Machine-learning estimates, not calculations

| crystal | case | theory | complex binding energy for total charge -1 [eV] |
|---|---|---|---|
| 4H-SiC | Na-on-C substitution as a nearest neighbour of substitutional Sc on the Si site | ML-estimated HSE06 | 1.13 |